ML estimates for known or invented materials

Formula, Theory, ΔG_seg at grain boundaries [eV]
Cd in Cu at 450 K, ML-r2SCAN meta-GGA, -0.52
Rh impurity in Pt at T = 500 K, ML-r2SCAN meta-GGA, 0.06
Zr impurity in Al at T = 400 K, ML-r2SCAN meta-GGA, -0.47
In impurity in Cu at T = 800 K, ML-r2SCAN meta-GGA, -0.54
Cd impurity in Cu at T = 900 K, ML-r2SCAN meta-GGA, -0.49
S in Pt at 650 K, ML-r2SCAN meta-GGA, -1.19
Mn impurity in Mo at T = 550 K, ML-r2SCAN meta-GGA, -0.40
Bi impurity in Ta at T = 500 K, ML-r2SCAN meta-GGA, -0.75
Zr impurity in Ti at T = 500 K, ML-r2SCAN meta-GGA, -0.17
Ni impurity in Mo at T = 400 K, ML-r2SCAN meta-GGA, -1.24
Hg impurity in Ag at T = 850 K, ML-r2SCAN meta-GGA, -0.12
Zn impurity in W at T = 800 K, ML-r2SCAN meta-GGA, -0.89
Te impurity in Cu at T = 700 K, ML-r2SCAN meta-GGA, -0.93
Tl impurity in W at T = 600 K, ML-r2SCAN meta-GGA, -1.89
As impurity in Ni at T = 800 K, ML-r2SCAN meta-GGA, -0.62
Hf in Cu at 400 K, ML-r2SCAN meta-GGA, -0.88
C in hcp Co at 550 K, ML-r2SCAN meta-GGA, -0.56
In impurity in Pd at T = 900 K, ML-r2SCAN meta-GGA, -0.09
Bi impurity in Ti at T = 700 K, ML-r2SCAN meta-GGA, -0.38
Te impurity in Cu at T = 850 K, ML-r2SCAN meta-GGA, -0.92
As dissolved in Co (hcp) at 800 K, ML-r2SCAN meta-GGA, -0.49
N in Cu at 800 K, ML-r2SCAN meta-GGA, -0.57
Ti impurity in Ni at T = 850 K, ML-r2SCAN meta-GGA, -0.38
Y impurity in Cu at T = 400 K, ML-r2SCAN meta-GGA, -1.47